# Properties predicted by machine learning for known or invented materials

| compound | space group | method | highest plasma frequency [eV] |
|---|---|---|---|
| CoPt5 | P-62m | ML-r²SCAN | 6.1 |
| monoclinic Mo₃Al₄Sb₂ | No. 5 | ML-r²SCAN | 2.4 |
| tetragonal PrZn₂Al₂ | No. 139 | ML-r²SCAN | 5.2 |
| tetragonal Pt₉In₂Si | No. 123 | ML-r²SCAN | 3.6 |
| tetragonal CsZr₇CoTe₂ | No. 99 | ML-r²SCAN | 2.8 |
| CuSi64 | R-3m | ML-r²SCAN | 1.9 |
| tetragonal EuFeB | No. 129 | ML-r2SCAN+rVV10 | 2.0 |
| tetragonal Ba₂Hg₄In₃Sn | No. 115 | ML-r²SCAN | 4.9 |
| Pd2CoIn | I4/mmm | ML-r²SCAN | 5.9 |
| tetragonal Lu₅In₃O | No. 140 | ML-r²SCAN | 1.7 |
| LiAu2 | I4/mmm | ML-r²SCAN | 7.5 |
| orthorhombic SrSiZnAl₅ | No. 44 | ML-r²SCAN | 5.9 |